Learned estimates of DFT results for materials that may not exist:

Q: What does ML-r2SCAN+rVV10 give for a neutral oxygen monovacancy in cubic CdMn$_{3}$O$_{4}$ in P$\bar{4}$3m, cubic (under oxygen-rich conditions)?
A: The formation energy is 3.91 eV.

Task: estimate the ML-DFT-r2SCAN result for cubic MgHfPt$_{2}$(111) surface in Fm$\bar{3}$m, cubic.
Answer: γ$_{surf}$ 1.54 J m-2

Task: estimate the ML-r2SCAN+U+rVV10 result for Hg3TiS2F6 in P-3m1.
Answer: estimated band-gap energy 3.51 eV

Task: estimate the ML-DFT-r2SCAN result for one strontium and one indium atom with their lattice sites swapped in monoclinic Sr$_{5}$In in P2$_{1}$/c, monoclinic (charge: 0).
Answer: close anti-site pair energy 0.86 eV

Q: What does an ML model of the study of adsorption in HSE06 (starting from r2SCAN+rVV10's structures) give for hexagonal NdCoIr(11$\bar{2}$1) surface in P$\bar{6}$2m, hexagonal?
A: The E$_{ads}$ of CO (HSE06) is -2.65 eV.

Task: estimate the ML-r2SCAN with HSE06 band edges result for ScRe$_{2}$ in contact with CdZnTe$_{2}$(110) (remark: this method failed a lab check).
Answer: n-type barrier height 0.28 eV

Task: estimate the ML-r2SCAN+rVV10 result for amorphous Zr63Ta37 oxide (remark: a learned potential made the glass).
Answer: ΔE$_{form}$ -3.42 eV atom⁻¹

Q: What does ML-r2SCAN+rVV10 give for tetragonal Na$_{2}$K$_{5}$O$_{2}$Br$_{3}$ in I4/mmm, tetragonal?
A: The hole eff. mass is 2.22 m_0.